Estimated by a model fitted to DFT

P-31m ditantalum nitride (10-10) covered by Pm-3m ScRh₃(111); ML-estimated r2SCAN+rVV10; ideal work of separation 4.5 J m-2